ML-r2SCAN meta-GGA gives La4CdCBi [No. 63] a bulk resistivity times mean free path along the axis where the product is largest of 53 ×10⁻¹⁶ Ω m².
ML-r2SCAN meta-GGA gives La8In12Au16Se3S [P-4m2] a bulk resistivity times mean free path along the axis where the product is largest of 71 ×10⁻¹⁶ Ω m².
ML-r2SCAN meta-GGA gives Ba2Au4In3Sb [P-4m2] a bulk resistivity times mean free path along the axis where the product is largest of 54 ×10⁻¹⁶ Ω m².
ML-r2SCAN meta-GGA gives La8CSe3S4 [No. 166] a bulk resistivity times mean free path along the axis where the product is largest of 32 ×10⁻¹⁶ Ω m².
ML-r2SCAN meta-GGA gives Pd5GeBi [No. 123] a bulk resistivity times mean free path along the axis where the product is largest of 18 ×10⁻¹⁶ Ω m².
ML-r2SCAN meta-GGA predicts that intermetallic Hf8MgGa3Cu4 [No. 63] has a bulk resistivity times mean free path along the axis where the product is largest of 40 ×10⁻¹⁶ Ω m².
ML-r2SCAN meta-GGA predicts that Mn2ZnNi18Ge2W [No. 121] has a bulk resistivity times mean free path along the axis where the product is largest of 29 ×10⁻¹⁶ Ω m².
ML-r2SCAN meta-GGA gives Ti3NiPd2InAl2 [Amm2] a bulk resistivity times mean free path along the axis where the product is largest of 152 ×10⁻¹⁶ Ω m².
ML-r2SCAN+rVV10 gives Zn2Bi3 [Pnna] a bulk resistivity times mean free path along the axis where the product is largest of 31 ×10⁻¹⁶ Ω m².
ML-r2SCAN meta-GGA gives ordered W0.25Mo0.75B [No. 44] a bulk resistivity times mean free path along the axis where the product is largest of 12 ×10⁻¹⁶ Ω m².
ML-r2SCAN meta-GGA gives intermetallic Al3Zn8In3Pd9 [No. 147] a bulk resistivity times mean free path along the axis where the product is largest of 19 ×10⁻¹⁶ Ω m².
ML-r2SCAN meta-GGA predicts that La2Pd3AgGa4 [P-4m2] has a bulk resistivity times mean free path along the axis where the product is largest of 27 ×10⁻¹⁶ Ω m².
ML-r2SCAN meta-GGA predicts that the yttrium platinum silicide YPt9Si4 [No. 140] has a bulk resistivity times mean free path along the axis where the product is largest of 28 ×10⁻¹⁶ Ω m².
ML-r2SCAN meta-GGA gives the strontium gallium silicide Sr2GaSi [No. 38] a bulk resistivity times mean free path along the axis where the product is largest of 170 ×10⁻¹⁶ Ω m².
ML-r2SCAN meta-GGA predicts that intermetallic Y8MnNiPd2 [No. 107] has a bulk resistivity times mean free path along the axis where the product is largest of 38 ×10⁻¹⁶ Ω m².
ML-r2SCAN meta-GGA predicts that Fe3CoP4 [Pm] has a bulk resistivity times mean free path along the axis where the product is largest of 66 ×10⁻¹⁶ Ω m².
ML-r2SCAN+U+rVV10 predicts that Na2MnBr6 [Pnnm] has a bulk resistivity times mean free path along the axis where the product is largest of 240 ×10⁻¹⁶ Ω m².
ML-r2SCAN meta-GGA predicts that DyY10Sc8InAu [P-62m] has a bulk resistivity times mean free path along the axis where the product is largest of 76 ×10⁻¹⁶ Ω m².
ML-r2SCAN meta-GGA predicts that intermetallic MnCoSc2 [No. 26] has a bulk resistivity times mean free path along the axis where the product is largest of 53 ×10⁻¹⁶ Ω m².
ML-r2SCAN meta-GGA gives intermetallic Ag2Au4Ga3 [No. 12] a bulk resistivity times mean free path along the axis where the product is largest of 17 ×10⁻¹⁶ Ω m².
ML-r2SCAN meta-GGA gives the strontium palladium silicide SrPd5Si2 [No. 71] a bulk resistivity times mean free path along the axis where the product is largest of 25 ×10⁻¹⁶ Ω m².
ML-r2SCAN meta-GGA predicts that MgSSn3 [Cmcm] has a bulk resistivity times mean free path along the axis where the product is largest of 119 ×10⁻¹⁶ Ω m².
ML-r2SCAN+rVV10 predicts that intermetallic Ba2PdBi [No. 113] has a bulk resistivity times mean free path along the axis where the product is largest of 67 ×10⁻¹⁶ Ω m².
ML-r2SCAN meta-GGA gives Y2MnIrSi4 [Amm2] a bulk resistivity times mean free path along the axis where the product is largest of 42 ×10⁻¹⁶ Ω m².
ML-r2SCAN meta-GGA predicts that Ba2YMo2C2N3 [No. 1] has a bulk resistivity times mean free path along the axis where the product is largest of 109 ×10⁻¹⁶ Ω m².
ML-r2SCAN meta-GGA predicts that Mg5Cu4 [I4/mmm] has a bulk resistivity times mean free path along the axis where the product is largest of 11 ×10⁻¹⁶ Ω m².
ML-r2SCAN meta-GGA predicts that VRu6Si [P4/mmm] has a bulk resistivity times mean free path along the axis where the product is largest of 10 ×10⁻¹⁶ Ω m².
ML-r2SCAN meta-GGA gives the calcium gold lanthanum arsenide Ca2Au3LaAs4 [No. 115] a bulk resistivity times mean free path along the axis where the product is largest of 194 ×10⁻¹⁶ Ω m².
ML-r2SCAN meta-GGA gives intermetallic Sc3RuAl2 [No. 123] a bulk resistivity times mean free path along the axis where the product is largest of 23 ×10⁻¹⁶ Ω m².
ML-r2SCAN meta-GGA predicts that Zr2Ni2Pd2InAl [P-4m2] has a bulk resistivity times mean free path along the axis where the product is largest of 13 ×10⁻¹⁶ Ω m².
ML-r2SCAN meta-GGA predicts that intermetallic CuRh4Ta2Sn [No. 166] has a bulk resistivity times mean free path along the axis where the product is largest of 19 ×10⁻¹⁶ Ω m².
ML-r2SCAN meta-GGA gives intermetallic Ca5PdNi4 [No. 123] a bulk resistivity times mean free path along the axis where the product is largest of 26 ×10⁻¹⁶ Ω m².